A fitted model's guesses for real and hypothetical materials.

Calculations on amorphous Mo86Y14 oxide with ML-r2SCAN+rVV10 (remark: a learned potential made the glass) yield a density of 4.74 g cm⁻³. With ML-r2SCAN+rVV10 with HSE06 band edges, we obtain for tetragonal Mn2Au (001)/cubic CdTe (110) (remark: this method failed a lab check) a Φ_Bn of 0.10 eV. With ML-r2SCAN+rVV10, we obtain for SnIrSe (space group P21/c) a formation enthalpy of -0.44 eV/atom. With ML-r2SCAN meta-GGA, we obtain for the interchange of one Sc atom and one V atom in Sc2V2N3 (space group C2/m) (charge: 0) a swap energy ΔE_swap for two nearby atoms of 1.87 eV. With ML-r2SCAN meta-GGA, we obtain for Al7Zn3Ge3RhF18 (space group P-1) a formation enthalpy of -2.71 eV/atom. Calculations on MnRh6Zn (space group I4mm) with ML-r2SCAN meta-GGA yield a shear modulus μ of 108 GPa. With ML-r2SCAN meta-GGA, we obtain for Ge dissolved in Co (hcp) at 800 K a grain boundary segregation free energy of -0.28 eV. Calculations on Hf4MnSb2 (space group I4/mcm) with ML-r2SCAN meta-GGA yield a formation enthalpy of -0.48 eV/atom. With ML-r2SCAN meta-GGA, we obtain for MgPd6Sb2 (space group P-62m) a free-carrier plasma frequency of 4.41 eV. With an ML model of a dielectric-dependent hybrid+SOC, we obtain for a La0.5Bi0.5ScO3/LaAlO3 heterostructure on a (001) KTaO3 substrate (remark: this method failed a lab check) a conduction band lineup (LaAlO3 measured from La0.5Bi0.5ScO3) of 0.59 eV. With ML-r2SCAN+rVV10, we obtain for the (10-10) La2Y3In10Pt10 surface (space group P63mc) a vacuum work function of 3.86 eV. Calculations on a bilayer of NaSe2S2O6F6 with ML-r2SCAN+rVV10 (remark: this method failed a lab check) yield an interfacial work of separation of 0.180 J m⁻². With ML-r2SCAN+rVV10, we obtain for orthorhombic Ag2SO4 (011) covered by rutile IrO2 (100) (remark: this method failed a lab check) a separation work of 1.22 J m⁻². With ML-r2SCAN meta-GGA, we obtain for the (11-24) ZrTiSi surface (space group P63/mmc) a surface energy of 2.04 J m⁻². With ML-r2SCAN+rVV10 with HSE06 band edges, we obtain for hexagonal K3Sb (10-10) deposited on hexagonal perovskite Ba5Nb4O15 (0001) a valence band lineup (K3Sb measured from Ba5Nb4O15) of 3.35 eV. With ML-r2SCAN meta-GGA, we obtain for C9H4ClErN2O8 (space group P-1) a formation enthalpy of -0.78 eV/atom. Calculations on LaYMg2Sc4Pt8 (space group P4/mmm) with ML-r2SCAN meta-GGA yield a shear modulus μ of 38.1 GPa. With ML-r2SCAN with hybrid band edges, we obtain for an a-YPrO3/ML WS2 stack (remark: a learned potential made the glass; this method failed a lab check; 4f levels left out) a conduction band offset (YPrO3 relative to WS2) of 3.23 eV. Calculations on Sc4SnBiN2 (space group P-6m2) with ML-r2SCAN meta-GGA yield a free-carrier plasma frequency of 4.51 eV. With ML-HSE06 hybrid DFT, we obtain for the (110) surface of Ca2HfO4 (space group Pbam) (from the bulk band edges) an ionization potential (IP) of 4.88 eV. With ML-r2SCAN meta-GGA, we obtain for the (210) surface of BCu2O2 (space group I41/amd) an ionization potential (IP) of 4.99 eV. Calculations on YGa on AlGaSb2(001) with ML-r2SCAN with HSE06 band edges (remark: this method failed a lab check) yield a Φ_Bn of 0.29 eV. Calculations on monolayer ZrSe2 on TiN(110) with ML-r2SCAN+rVV10 with HSE06 band edges (remark: this method failed a lab check) yield a Φ_Bn of 0.21 eV. Calculations on K2SbI5·H2O (space group Pnma) with ML-r2SCAN+U yield a m_e* of 0.72 mₑ. With ML-r2SCAN+rVV10 with HSE06 band edges, we obtain for F-43m AlSb(100) on C2/c BiVO4(11-1) a valence band lineup (AlSb measured from BiVO4) of 2.72 eV. Calculations on the (10-2) CaSnAsP surface (space group P2/m) (from the bulk band edges) with ML-r2SCAN meta-GGA yield an ionization potential (IP) of 4.16 eV. With ML-r2SCAN meta-GGA, we obtain for the (Cd_Nb + Nb_Cd) defect complex in Cd2Nb2O7 (space group P21) (charge: 0) a swap energy ΔE_swap for two nearby atoms of 1.76 eV. Calculations on Rb5AmO6 (space group C2/m) with ML-r2SCAN meta-GGA yield a m_e* of 27.5 mₑ. With ML-HSE06 hybrid DFT, we obtain for the (001) CdSb2O6 surface (space group C2/c) (from the bulk band edges) an ionization potential (IP) of 8.34 eV. With ML-r2SCAN+rVV10, we obtain for bilayer CoPS3 (remark: this method failed a lab check) an interfacial work of separation of 0.294 J m⁻². With ML-r2SCAN+rVV10, we obtain for the (001) K2AgNbS4 surface (space group P212121) (from the bulk band edges) an ionization potential (IP) of 4.94 eV. With ML-r2SCAN+rVV10 with HSE06 band edges, we obtain for monolayer WSe2 on Ni(111) (remark: this method failed a lab check) a Φ_Bn of 0.83 eV.